Properties predicted by machine learning for real and hypothetical materials (not first-principles results).

Crystal, Symmetry, Case, Method, Remark, Result
"Al2O3-Sc2O3-HfO2 glass (14.8 mol% HfO2 and 12 mol% Sc2O3, balance Al2O3)", -, -, ML-r2SCAN+rVV10, a learned potential made the glass, formation energy -3.35 eV atom⁻¹
film of tetragonal CaGeN2(110) on cubic silver molybdate (110), -, -, ML-r2SCAN+rVV10 with HSE06 band edges, -, valence-band offset (CaGeN2 minus Ag2MoO4) 0.73 eV
Se67As18Te15 glass, -, -, ML-r2SCAN+D3, a learned potential made the glass, formation energy 0.05 eV atom⁻¹
Pd5TiGe, "P4/mmm, no. 123", -, ML-hybrid DFT (HSE06), -, predicted bandgap 0.00 eV
AlRuY2, "Fm-3m, no. 225", -, ML-DFT (r2SCAN), -, free-carrier plasma frequency 4.77 eV
Cu3YSi, "P4/nmm, no. 129", -, ML-DFT (r2SCAN), -, shear elastic modulus 50 GPa
β-(AlxGa1−x)2O3 (x = 0.125)/β-AlxIn1−xGaO3 (x = 0.5) heterostructure on β-Al0.5Ga1.5O3(001), -, -, an ML model of a dielectric-dependent hybrid + SOC, this method failed a lab check, valence-band offset (β-Al0.25Ga1.75O3 minus β-Al0.5In0.5GaO3) -0.28 eV
NbRu3Ga4, Im-3m, (321) surface, ML-DFT (r2SCAN), -, specific surface energy 1.73 J/m²